Surrogate-model predictions

polar orthorhombic hafnium oxide (Pca2_1), (Ti_Hf + W_Hf) complex by surrogate HSE -> E_bind for Ti_Hf′ + W_Hf^× → (Ti_Hf-W_Hf)′ (positive means attraction) 0.08 eV
4H-silicon carbide, (B_Si + In_Si) complex by ML-predicted HSE -> E_bind for neutral pair from neutral constituents (positive means attraction) 0.79 eV
α-quartz silica (P3_221), vacant Si site neighboring a vanadium interstitial by ML-predicted HSE -> E_bind for neutral pair from neutral constituents (positive means attraction) 7.43 eV